{"formula": "amorphous Zr76Pb24 oxide", "xc": "ML-r2SCAN+rVV10", "remark": "a learned potential made the glass", "formation energy [eV atom⁻¹]": -3.23}
{"formula": "melt-quenched amorphous silicon tungsten oxynitride (W/(Si+W) = 0.05, N/(N+O) = 0.71)", "xc": "ML-r2SCAN+rVV10", "remark": "a learned potential made the glass", "formation energy [eV atom⁻¹]": -1.50}
{"formula": "amorphous P oxynitride with 5% N", "xc": "ML-r2SCAN+rVV10", "remark": "a learned potential made the glass", "formation energy [eV atom⁻¹]": -2.18}
{"formula": "melt-quenched amorphous Zr0.63Ti0.2Ga0.17O1.915", "xc": "ML-r2SCAN+rVV10", "remark": "a learned potential made the glass", "formation energy [eV atom⁻¹]": -3.36}
{"formula": "melt-quenched amorphous Si0.37Ge0.36Sn0.27O2", "xc": "ML-r2SCAN+rVV10", "remark": "a learned potential made the glass", "formation energy [eV atom⁻¹]": -2.13}
{"formula": "a-Co0.49Zr0.13P0.38", "xc": "ML-DFT (r2SCAN)", "remark": "a learned potential made the glass", "formation energy [eV atom⁻¹]": -0.56}
{"formula": "amorphous As27Pb26Se25Te22", "xc": "ML-r2SCAN+rVV10", "remark": "a learned potential made the glass", "formation energy [eV atom⁻¹]": -0.14}
{"formula": "melt-quenched amorphous Si0.41P0.34Se0.25", "xc": "ML-r2SCAN+rVV10", "remark": "a learned potential made the glass", "formation energy [eV atom⁻¹]": -0.10}